Task: estimate the ML-r2SCAN result for a CoSn2 contact to Si(110), with As segregated at the interface.
Answer: areal energy density of the interface 0.56 J m⁻²

Q: What does ML-r²SCAN+rVV10 give for HgGeS (space group Pmmn)?
A: The ΔH_f is -0.13 eV atom⁻¹.

Q: What does ML-r2SCAN give for non-crystalline Al36P13Ti51 (remark: a learned potential made the glass)?
A: The formation energy per atom is -0.46 eV atom⁻¹.

Task: estimate the ML-r²SCAN+U and HSE06 result for K2Mn3Sn2F6 (space group P21/c).
Answer: static dielectric constant ε_0 11.8